{"compound": "orthorhombic InLa₃S₆", "space_group": "P2₁2₁2, orthorhombic", "method": "ML-r2SCANh", "remark": "without LO-TO splitting", "top optical phonon [cm-1]": 351}
{"compound": "orthorhombic In₇NiV₄", "space_group": "Fmm2, orthorhombic", "method": "ML-DFT-r2SCAN", "energy of formation [eV/atom]": 0.0}
{"compound": "monoclinic Ba₂ClCoO₂", "space_group": "P2₁, monoclinic", "method": "ML-DFT-r2SCAN", "hole mass [m_e]": 15}
{"compound": "rhombohedral BiCuP₂Se₆", "space_group": "R-3, rhombohedral", "method": "ML-r2SCAN+rVV10", "remark": "without LO-TO splitting", "top optical phonon [cm-1]": 463}
{"compound": "amorphous Ga₁₂Si₁₆Te₇₂", "method": "ML-DFT-HSE06", "remark": "a learned potential made the glass", "predicted gap without tail states [eV]": 1.5}
{"compound": "orthorhombic Ba₂Ge₅H₁₉C₂₀N₉", "space_group": "Pmn2₁, orthorhombic", "system": "nitrogen-on-germanium antisite (NGe)", "method": "ML-DFT-HSE06", "remark": "further charges may be stable", "transition level above valence band (+1/0) [eV]": 1.0}
{"compound": "TiPt7Si2", "space_group": "I4/mmm", "system": "(103) surface", "method": "ML-DFT-r2SCAN", "work function [eV]": 5.1}
{"compound": "amorphous Ga58Mg30La12 oxide", "method": "ML-DFT-r2SCAN", "remark": "a learned potential made the glass", "predicted gap with tail states [eV]": 3.4}